Estimates for ideal, clean interfaces

Calculations on the Pd (110)/TaSi2 (10-11) interface with ML-estimated r²SCAN+rVV10 yield a work of separation per unit area of 4.6 J/m2.